Estimates for ideal, clean interfaces

[ML-r2SCAN+rVV10] cubic tantalum(110)/cubic AuZn(100): work of separation = 3.62 J/m²
[ML-r2SCAN+rVV10] orthorhombic Cu3Sn(100)/rhombohedral ZnPtF6(01-12) (remark: this method failed a lab check: work of separation): work of separation = 0.98 J/m²
[ML-r2SCAN+rVV10] cubic TiW(110) [bcc (110)]/orthorhombic CaAg(001): work of separation = 2.22 J/m²
[ML-r2SCAN+rVV10] cubic LiZn(111)/rhombohedral PdCoO2(01-12): work of separation = 1.87 J/m²
[ML-r2SCAN+rVV10] hexagonal Ti2AlN(0001)/cubic Sr3BiN(100) (remark: this method failed a lab check: work of separation): work of separation = 1.96 J/m²
[ML-r2SCAN+rVV10] cubic SrPd2(111)/hexagonal ThIr5(0001): work of separation = 3.52 J/m²
[ML-r2SCAN+rVV10] CuAu(101) on a titanium monoboride (101) (FeB structure) substrate (remark: this method has passed no lab check, and failed one on pairs that react): work of separation = 2.98 J/m²
[ML-r2SCAN+rVV10] hexagonal CoSn(20-21)/orthorhombic SrCaSn(100) (remark: this method failed a lab check: work of separation): work of separation = 1.29 J/m²
[ML-r2SCAN+rVV10] orthorhombic indium vanadate (011)/monoclinic Gd3BiO3(20-1): work of separation = 2.35 J/m²
[ML-r2SCAN+rVV10] cubic LaMg(111)/rhombohedral alumina(0001) (remark: this method failed a lab check: work of separation): work of separation = 2.12 J/m²
[ML-r2SCAN+rVV10] Fm-3m LaH2(111) on Pm-3m HoTl(111): work of separation = 1.5 J/m²
[ML-r2SCAN+rVV10] I-43m Li3NbO4(100) on R-3m SrNiF6(11-20): work of separation = 0.68 J/m²
[ML-r2SCAN+rVV10] cubic PtSn2(111)/cubic lanthanum monotelluride (100): work of separation = 1.19 J/m²
[ML-r2SCAN+rVV10] I4/mmm TaNi2(001) on I4/mmm Sr3Ti2O7(001) (remark: this method failed a lab check: work of separation): work of separation = 1.25 J/m²
[ML-r2SCAN+rVV10] orthorhombic ruthenium diboride (110)/cubic NdPdBi(110) (remark: this method failed a lab check: work of separation): work of separation = 2.32 J/m²
[ML-r2SCAN+rVV10] cubic VTc(100)/monoclinic zirconia(11-1) (remark: this method failed a lab check: work of separation): work of separation = 2.78 J/m²
[ML-r2SCAN+rVV10] orthorhombic LaRh(001)/cubic boron phosphide (110) (remark: this method failed a lab check: work of separation): work of separation = 2.09 J/m²
[ML-r2SCAN+rVV10] P63/mmc MoSe2(0001) on P-6m2 InSe(0001): work of separation = 0.25 J/m²
[ML-r2SCAN+rVV10] tetragonal TiGa3(112)/monoclinic Pt3Si(11-1): work of separation = 3.34 J/m²
[ML-r2SCAN+rVV10] cubic YIr2(111)/cubic TbMg(110): work of separation = 2.85 J/m²
[ML-r2SCAN+rVV10] P63/mmc Tc(10-11) on Fm-3m YB12(111): work of separation = 6.13 J/m²
[ML-r2SCAN+rVV10] Fd-3m Si(100) on I4/mmm Ba2ZrS4(001): work of separation = 0.82 J/m²
[ML-r2SCAN+rVV10] titanium(0001) on an Al-terminated Ta2AlC(0001) (211 MAX structure) substrate (remark: this method has passed no lab check, and failed one on pairs that react): work of separation = 3.91 J/m²
[ML-r2SCAN+rVV10] Pm-3m NbIr3(111) on Fm-3m CoSi2(111): work of separation = 4.31 J/m²
[ML-r2SCAN+rVV10] rhodium(001) on an yttrium tantalate (−111) (M′-fergusonite structure) substrate (remark: this method failed a lab check: a work of adhesion's change between two substrates): work of separation = 1.39 J/m²
[ML-r2SCAN+rVV10] tetragonal Y2BiO2(001)/tetragonal HfSiS(001): work of separation = 1.78 J/m²
[ML-r2SCAN+rVV10] titanium(0001) on a hafnium oxide (110) (polar orthorhombic hafnia structure) substrate (remark: this method failed a lab check: a work of adhesion's change between two substrates): work of separation = 2.71 J/m²
[ML-r2SCAN+rVV10] orthorhombic scandium monosilicide (001)/tetragonal pentamolybdenum trisilicide (100): work of separation = 3.18 J/m²
[ML-r2SCAN+rVV10] monoclinic barium bismuthate (10-1)/cubic copper tantalum telluride (110): work of separation = 0.88 J/m²
[ML-r2SCAN+rVV10] cubic Ba3SnO(110)/cubic cobalt aluminate (110) (remark: this method failed a lab check: work of separation): work of separation = 1.56 J/m²
[ML-r2SCAN+rVV10] I41/amd GdVO4(110) on Pmn21 Cu2HgSiS4(110): work of separation = 0.5 J/m²
[ML-r2SCAN+rVV10] tetragonal Ba2Nb5O9(001)/tetragonal indium(001): work of separation = 0.91 J/m²